A fitted model's guesses for materials that may not exist.

| Compound | Symmetry | Theory | Remark | Result |
|---|---|---|---|---|
| tetragonal Ga5BiP4 | No. 82 | ML-r2SCAN and r2SCAN+rVV10 | - | electronic permittivity 12 |
| NaCl(100) deposited on HfIr3(111) | - | ML-r2SCAN+rVV10 | this method failed a lab check | work of separation 0.8 J/m² |
| triclinic Si16H11FO4 | No. 2 | ML-r2SCAN+rVV10 | - | hole mass 1.6 m_e |
| amorphous As25Ge20Se46Te9 | - | ML-r2SCAN+D3 | a learned potential made the glass | formation energy -0.1 eV/atom |
| K2CaCdF6 | Pmc21 | ML-r2SCAN | - | bulk modulus 57 GPa |
| Ge0.6As0.11S0.29 glass | - | ML-r2SCAN+D3 | a learned potential made the glass | formation energy 0.0 eV/atom |
| amorphous Zr0.7La0.3O1.13N0.48 on 4H-SiC | - | ML-r2SCAN with hybrid band edges | a learned potential made the glass; this method failed a lab check | electron barrier -0.2 eV |
| Au2AgZn2 | C2/c | ML-r2SCAN | - | energy of formation -0.1 eV/atom |
| Ni2P on top of CdSe(0001) | - | ML-r2SCAN | - | interface energy 0.9 J/m² |
| BL V2AgSe4 | - | ML-r2SCAN+rVV10 | this method failed a lab check | work of separation 0.42 J/m² |
| Y2MgO | R-3m | ML-r2SCAN | - | estimated band gap 0.0 eV |
| AgMg(110) bonded to CuAl2-type W2B(101) | - | ML-r2SCAN+rVV10 | this method failed a lab check | work of separation 3.0 J/m² |